These calculated values have been blurred a little, so none is exact.

With exchange and correlation described by approximate r2SCAN meta-GGA, the activation energy for diffusion (E_a) for V_Ta-mediated Zr_Ta diffusion in Ta (elemental tantalum) (No. 229, bcc) is 3.1 eV.
Note that the approximate r²SCAN (Ansatz, on a learned potential's structure, mesh ang: 32) energy of segregation per defect for the W Σ13(320) GB with the atoms at its large-volume site and its small-volume site removed is about -1.7 eV.
The approximate HSE06 hybrid DFT number for the impurity energy at the interface relative to the Ge interior of the Cl interstitial at the interface between Si0.5Ge0.5 and the Ge(001) substrate (sheet concentration of 1.55×10¹⁴ atoms/cm²) (remark: the alloy is an ordered stand-in) is -0.3 eV.
When scandium incorporated on aluminum, gallium or indium sites at the interface between In0.5Al0.5P and the In0.5Ga0.5P(001) substrate (sheet concentration of 1.55×10¹⁴ atoms/cm²) is treated with approximate r2SCAN meta-GGA, the E(dopant in In0.5Al0.5P) − E(dopant in In0.5Ga0.5P) is about 0.00 eV.
Density functional theory with approximate r2SCAN meta-GGA puts the E(solute in Si) − E(solute in Si0.75Ge0.25) for Tl in place of Ge or Si at the interface of Si on Si0.75Ge0.25(001) (1.66×10¹⁴ per cm²) (remark: the alloy is an ordered stand-in) at about 0.1 eV.
Approximate HSE06 hybrid DFT (+2/0) CTL above the VBM for N on C's site next to P on Si's site in 3C-SiC (F-43m): 2.48 eV.
